Estimates from a network trained on simulations for possibly hypothetical materials (not first-principles results).

| compound | symmetry | case | functional | remark | result |
|---|---|---|---|---|---|
| InₓGa₁₋ₓSb (x = 0.1875)–InₓAl₁₋ₓAs (x = 0.6875) heterointerface, pseudomorphic on GaSb(110) | - | - | ML-HSE06+SOC | this method failed a lab check | E_c(In₀.₆₈₇₅Al₀.₃₁₂₅As) - E_c(In₀.₁₈₇₅Ga₀.₈₁₂₅Sb) -0.61 eV |
| GeS2 | I41/acd | interstitial S | ML-r²SCAN+rVV10 with HSE06 band edges | further charges may be stable | (0/1+) CTL above the VBM 0.63 eV |
| monolayer PdSe2 on CoSi2(110) | - | - | ML-r²SCAN+rVV10 | - | unrelaxed work of separation W_sep 2.53 J m-2 |
| rhombohedral Ca₃HgPtO₆ | R3̄c | - | ML-r2SCAN meta-GGA | - | bulk modulus B 117 GPa |
| amorphous Zr77N11H9C3 at 2.229 g/cm³ | - | - | ML-r²SCAN+rVV10 | a learned potential made the glass | E_form -0.41 eV atom⁻¹ |
| PtTe on Si(111), with segregated Ga | - | - | ML-r²SCAN with HSE06 band edges | this method failed a lab check | n-type barrier height 0.71 eV |
| cubic SnTi₂Sb | Fm3̄m | - | ML-DFT (PBEsol) | - | enthalpy of formation -0.26 eV atom⁻¹ |
| Tc3Au on amorphous HfO2 | - | - | ML-r2SCAN meta-GGA | a learned potential made the glass; this method failed a lab check | effective work function 4.31 eV |
| orthorhombic Mg₄AuTe₃ | Pmmm | - | ML-r²SCAN+rVV10 | - | Drude plasma frequency 3.65 eV |
| rhombohedral KAl₂SiSb₃ | R3m | - | ML-HSE06 hybrid DFT | - | estimated band gap E_g 0.96 eV |
| trigonal TlPTeO₆ | P312 | - | ML-r2SCAN meta-GGA | - | valence-band hole effective mass 0.99 m₀ |
| NaBaHfSbO6 | P42/mmc | - | ML-HSE06 hybrid DFT | - | electronic contribution to the dielectric constant 3.78 |
| ML TiS₃/Ca₂N interface | - | - | ML-r²SCAN+rVV10 | - | unrelaxed work of separation W_sep 2.91 J m-2 |
| TiAl deposited on β-Ga₂O₃(001) | - | - | ML-r²SCAN with HSE06 band edges | this method failed a lab check | n-type barrier height -0.12 eV |
| amorphous Sn63H37 at 2.134 g/cm³ | - | - | ML-r²SCAN+rVV10 | a learned potential made the glass | Young's modulus E 57 GPa |
| trigonal Rb₃Ca₂MgCl₉ | P3̄m1 | - | ML-HSE06 hybrid DFT | - | estimated band gap E_g 6.57 eV |
| Pm3̄m Sr₃BiN(110)/Cm ScAl₃N₄(010) [wurtzite (11-20)] heterojunction | - | - | ML-r²SCAN+rVV10 with HSE06 band edges | - | E_v(Sr₃BiN) - E_v(ScAl₃N₄) 3.36 eV |
| amorphous Ga₂₀Ge₃₂Si₄₈ | - | - | ML-r²SCAN+rVV10 | a learned potential made the glass | E_form 0.15 eV atom⁻¹ |
| R-3c NdAlO3(01-12) on P63/mmc MoTe2(0001), fit 2 | - | - | ML-r²SCAN+rVV10 | this method failed a lab check | W_sep 0.49 J m-2 |
| ML GeSe/TiC(100) interface | - | - | ML-r²SCAN+rVV10 with HSE06 band edges | this method failed a lab check | n-type barrier height 1.25 eV |
| β-Al₀.₅In₀.₂₅Ga₁.₂₅O₃–β-Al₁.₂₅In₀.₅Ga₀.₂₅O₃ heterointerface, pseudomorphic on β-Al₀.₇₅In₀.₂₅GaO₃(010) | - | - | an ML model of a dielectric-dependent hybrid+SOC | this method failed a lab check | E_c(β-Al₁.₂₅In₀.₅Ga₀.₂₅O₃) - E_c(β-Al₀.₅In₀.₂₅Ga₁.₂₅O₃) 0.17 eV |
| amorphous Al55Sb45 oxide | - | - | ML-r²SCAN+rVV10 | a learned potential made the glass | E_form -2.33 eV atom⁻¹ |
| Sr10Ta4V6O35 | P3 | - | ML-r²SCAN+U | - | bulk modulus B 94 GPa |
| tetragonal K₂BeSnSe₄ | I4̄ | neutral vacant Se site, μ_Se at the Se-rich limit | ML-r2SCAN meta-GGA | - | defect formation enthalpy ΔH_f 1.67 eV |